Formula	Functional	Remark	Young's modulus E [GPa]
amorphous Zr0.72Al0.28O1.86	ML-r2SCAN+rVV10	a learned potential made the glass	144
amorphous Si48Al33Y19 oxynitride with 15% N	ML-r2SCAN+rVV10	a learned potential made the glass	115
amorphous Ti0.79Zn0.15Nb0.06O1.88	ML-r2SCAN+rVV10	a learned potential made the glass	117
amorphous Hf0.84Zr0.13Ta0.03O2.02	ML-r2SCAN+rVV10	a learned potential made the glass	149
amorphous Cr51Ta49	ML-r2SCAN	a learned potential made the glass; the modulus is about 15% above a fully relaxed glass's	135
amorphous Ge0.68C0.17B0.15	ML-r2SCAN	a learned potential made the glass; the modulus is about 15% above a fully relaxed glass's	98
amorphous Si0.55Ge0.35Ti0.1Ox	ML-r2SCAN+rVV10	a learned potential made the glass	55
amorphous Zr0.67Ba0.22Nb0.11O1.84	ML-r2SCAN+rVV10	a learned potential made the glass	95
amorphous Mg61Al27Y12 oxynitride with 20% N	ML-r2SCAN+rVV10	a learned potential made the glass	129
amorphous Si0.44B0.38Hf0.18O1.81	ML-r2SCAN+rVV10	a learned potential made the glass	55
amorphous Al0.46Ga0.32Zr0.22O1.61	ML-r2SCAN+rVV10	a learned potential made the glass	135
amorphous Zr54Mg34Zn12	ML-r2SCAN	a learned potential made the glass; the modulus is about 15% above a fully relaxed glass's	64